At the ML-r2SCAN level, TiIr$_{4}$InSc$_{3}$MgO$_{15}$ (C2/m) shows an ε$_{∞}$ (r2SCAN) of 6.3.
According to ML-r2SCAN, Ag$_{2}$SrF$_{6}$ (Cmcm) has an ε$_{∞}$ (r2SCAN) of 3.2.